Output of a DFT surrogate for known or invented materials (not calculations):

ML-r²SCAN with HSE06 band edges predicts that O vacancy in Cd3V2O8 in P21 (in the growth that favours it most) (remark: further charges may be stable) has a defect formation energy E^f for a mid-gap Fermi level of -0.1 eV.
ML-r²SCAN with HSE06 band edges predicts that a substitutional Zr impurity at the Sc site in CsScMo2O8 in P-3m1 (in the growth limit that most favours this defect) (remark: further charges may be stable) has a defect formation energy E^f for a mid-gap Fermi level of -0.8 eV.
ML-r²SCAN+rVV10 with HSE06 band edges predicts that Co vacancy in CoGaV3Se8 in R3m (in the growth that favours it most) (remark: further charges may be stable) has a defect formation energy E^f for a mid-gap Fermi level of 0.5 eV.
ML-r²SCAN+rVV10 with HSE06 band edges gives a substitutional N impurity at the Se site in ZrSe3 in P21/m (in the growth limit that most favours this defect) (remark: further charges may be stable) a defect formation energy E^f for a mid-gap Fermi level of 2.7 eV.
ML-r²SCAN with HSE06 band edges predicts that antisite As on the S sublattice in Ag3AsS4 in I-42m (in the growth limit that most favours this defect) (remark: further charges may be stable) has a defect formation energy E^f for a mid-gap Fermi level of 1.6 eV.
ML-r²SCAN with HSE06 band edges predicts that a vacancy on the O sublattice in GdFeO3-type ErAlO3 (in the growth limit that most favours this defect) (remark: further charges may be stable) has a defect formation energy E^f for a mid-gap Fermi level of 0.8 eV.
ML-r²SCAN with HSE06 band edges gives a substitutional Sr impurity at the Na site in NaPO3 in P-1 (in the growth limit that most favours this defect) (remark: further charges may be stable) a defect formation energy E^f for a mid-gap Fermi level of 0.6 eV.
an ML model of the study of a defect (r²SCAN+rVV10, against HSE06's band edges) gives a vacancy on the Te sublattice in Ga2SiTe in Pban (remark: further charges may be stable) a formation energy of the defect with the Fermi level at mid-gap, under growth conditions that favour it of 2.2 eV.
ML-r²SCAN with HSE06 band edges predicts that a vacancy on the Y sublattice in Y2O2S in P63/mmc (in the growth limit that most favours this defect) (remark: further charges may be stable) has a defect formation energy E^f for a mid-gap Fermi level of 2.6 eV.
an ML model of the study of a defect (r²SCAN, against HSE06's band edges) predicts that a substitutional Ni impurity at the Ga site in ZnGa3ON3 in P1 (remark: further charges may be stable) has a formation energy of the defect with the Fermi level at mid-gap, under growth conditions that favour it of 3.5 eV.
ML-r²SCAN with HSE06 band edges predicts that a substitutional Li impurity at the Be site in BeZnTeS in P3m1 (in the growth limit that most favours this defect) (remark: further charges may be stable) has a defect formation energy E^f for a mid-gap Fermi level of -0.5 eV.
ML-r²SCAN with HSE06 band edges predicts that a substitutional Si impurity at the Be site in ordered BeSn0.5Ge0.5As2 in I-4 (in the growth limit that most favours this defect) (remark: further charges may be stable) has a defect formation energy E^f for a mid-gap Fermi level of 1.2 eV.
ML-r²SCAN+rVV10 with HSE06 band edges predicts that a substitutional C impurity at the O site in PtO2 in P-3m1 (in the growth limit that most favours this defect) (remark: further charges may be stable) has a defect formation energy E^f for a mid-gap Fermi level of 6.1 eV.
ML-r²SCAN+rVV10 with HSE06 band edges gives a substitutional Sb impurity at the S site in SnS2 in P-3m1 (in the growth limit that most favours this defect) (remark: further charges may be stable) a defect formation energy E^f for a mid-gap Fermi level of 1.7 eV.
ML-r²SCAN with HSE06 band edges predicts that La on Ca's site in Ca2Al2O5 in Ima2 (in the growth that favours it most) (remark: further charges may be stable) has a defect formation energy E^f for a mid-gap Fermi level of -0.5 eV.
ML-r²SCAN+rVV10 with HSE06 band edges gives Rb vacancy in RbCdBr3 in P63/mmc (in the growth that favours it most) (remark: further charges may be stable) a defect formation energy E^f for a mid-gap Fermi level of 0.7 eV.
ML-r²SCAN with HSE06 band edges predicts that a substitutional N impurity at the As site in orthorhombic Cu3AsS4 (in the growth limit that most favours this defect) (remark: further charges may be stable) has a defect formation energy E^f for a mid-gap Fermi level of 2.7 eV.
ML-r²SCAN with HSE06 band edges predicts that a native Co interstitial in CoSc2IO8 in Cmmm (in the growth limit that most favours this defect) (remark: further charges may be stable) has a defect formation energy E^f for a mid-gap Fermi level of 1.8 eV.
ML-r²SCAN with HSE06 band edges predicts that Cl on O's site in PbCO3 in Pnma (in the growth that favours it most) (remark: further charges may be stable) has a defect formation energy E^f for a mid-gap Fermi level of 1.9 eV.
ML-r²SCAN with HSE06 band edges gives Mg on Li's site in LiBeP in P4/nmm (in the growth that favours it most) (remark: further charges may be stable) a defect formation energy E^f for a mid-gap Fermi level of 0.6 eV.
ML-r²SCAN+rVV10 with HSE06 band edges predicts that a substitutional S impurity at the Te site in Al2TeSe2 in I41md (in the growth limit that most favours this defect) (remark: further charges may be stable) has a defect formation energy E^f for a mid-gap Fermi level of 0.4 eV.
an ML model of the study of a defect (r²SCAN, against HSE06's band edges, with one trapped carrier's self-interaction removed) gives a substitutional Ni impurity at the Sc site in Sr5Sc6O14 in P21/c (remark: further charges may be stable) a formation energy of the defect with the Fermi level at mid-gap, under growth conditions that favour it of 0.2 eV.
an ML model of the study of a defect (r²SCAN, against HSE06's band edges) gives interstitial H in Ba3La4O9 in R3 (remark: further charges may be stable) a formation energy of the defect with the Fermi level at mid-gap, under growth conditions that favour it of 0.3 eV.
ML-r²SCAN with HSE06 band edges predicts that V on Al's site in AlN in P63mc (in the growth that favours it most) (remark: further charges may be stable) has a defect formation energy E^f for a mid-gap Fermi level of 1.6 eV.
ML-r²SCAN with HSE06 band edges gives Rh on Ga's site in GaN in F-43m (in the growth that favours it most) (remark: further charges may be stable) a defect formation energy E^f for a mid-gap Fermi level of 5.6 eV.
ML-r²SCAN with HSE06 band edges predicts that the H interstitial in Cd3Nb6Si4O26 in P-62m (in the growth limit that most favours this defect) (remark: further charges may be stable) has a defect formation energy E^f for a mid-gap Fermi level of -0.8 eV.
an ML model of the study of a defect (r²SCAN+rVV10, against HSE06's band edges) predicts that interstitial Br in Cs2TeS in P21/c (remark: further charges may be stable) has a formation energy of the defect with the Fermi level at mid-gap, under growth conditions that favour it of 0.7 eV.
ML-r²SCAN+rVV10 with HSE06 band edges gives a vacancy on the Cd sublattice in ordered Cd0.75Mg0.25Se in P-43m (in the growth limit that most favours this defect) (remark: further charges may be stable) a defect formation energy E^f for a mid-gap Fermi level of 1.9 eV.
ML-r²SCAN with HSE06 band edges predicts that F on O's site in Al2SiO5 in Pnnm (in the growth that favours it most) (remark: further charges may be stable) has a defect formation energy E^f for a mid-gap Fermi level of 0.2 eV.
ML-r²SCAN+rVV10 with HSE06 band edges predicts that a substitutional Sr impurity at the Y site in YSc2In3Se6 in C2/m (in the growth limit that most favours this defect) (remark: further charges may be stable) has a defect formation energy E^f for a mid-gap Fermi level of -0.2 eV.
ML-r²SCAN with HSE06 band edges predicts that a vacancy on the O sublattice in Na5Pr4Si4O16Br in I-4 (in the growth limit that most favours this defect) (remark: further charges may be stable) has a defect formation energy E^f for a mid-gap Fermi level of 0.2 eV.
ML-r²SCAN+rVV10 with HSE06 band edges predicts that the H interstitial in InSbSe in Pm (in the growth limit that most favours this defect) (remark: further charges may be stable) has a defect formation energy E^f for a mid-gap Fermi level of 1.6 eV.